Learned estimates of DFT results for known or invented materials.

ML-r2SCAN+rVV10 run on monoclinic NpPBr6 (C2, No. 5) finished: mean electron effective mass = 12.1 electron masses
ML-r²SCAN run on cubic ytterbia finished: mean electron effective mass = 20.7 electron masses
ML-r2SCAN+rVV10 run on tetragonal Mg25SnSe27 (I4mm, No. 107) finished: mean electron effective mass = 0.40 electron masses
ML-r2SCAN+U run on monoclinic MgCoF5 (C2/c, No. 15) finished: mean electron effective mass = 25.7 electron masses